Neural-network predictions.

With ML-r2SCAN with HSE06's shift, we obtain for non-crystalline Te0.63Sn0.19Ge0.1Sb0.08 (remark: a learned potential made the glass; this method failed a lab check) a predicted E_g (Tauc) of 0.37 eV.